Values estimated by a neural network for real and hypothetical materials (not simulated directly)

Calculations on CaHf5N6 (C2/m) with ML-PBEsol yield an estimated E_gap of 0.00 eV.
Calculations on Mg3Te2S (Cc) with ML-r2SCAN+rVV10 (remark: without LO-TO splitting) yield a highest phonon wavenumber at q = 0 (without LO–TO splitting) of 331 cm⁻¹.
With ML-r2SCAN, we obtain for Mg and V on each other's sites in VMg (P-6m2) (charge: 0) a total energy change on exchanging the positions of two nearby atoms of 0.76 eV.
With ML-r2SCAN, we obtain for the (001) facet of Cs2CN2 (C2/m) an ionization potential (IP) of 2.28 eV.
Calculations on Y3O2(CO3)2 (P43) with ML-r2SCAN yield an effective mass of holes of 9.8 mₑ.
With ML-r2SCAN+rVV10, we obtain for Ti2N(110) covered by Pt3Sn(111) (remark: this method failed a lab check) an interface separation energy of 3.97 J m-2.
Calculations on non-crystalline Te67Ge20Y13 with ML-r2SCAN+rVV10 (remark: a learned potential made the glass) yield a modulus of elasticity in tension of 24.2 GPa.
With ML-r2SCANh, we obtain for ordered ZnSe0.75S0.25 (P-43m) (remark: without LO-TO splitting) a highest phonon wavenumber at q = 0 (without LO–TO splitting) of 288 cm⁻¹.
With ML-r2SCAN, we obtain for BaScNi4P4 (P4/mmm) a bare plasma frequency ω_pl of 4.05 eV.
Calculations on a dilute Cr solute in Cu (Fm-3m) with ML-r2SCAN yield a heat of solution with respect to the pure elemental solute of 0.62 eV.
With ML-r2SCAN, we obtain for Ba2Al6GeTe12 (P-6) a formation energy of -0.80 eV per atom.
Calculations on the tetragonal SnO2(100)/rhombohedral Bi2Te3(0001) interface with ML-r2SCAN+rVV10 with HSE06 band edges yield a valence-band offset (SnO2 minus Bi2Te3) of -3.07 eV.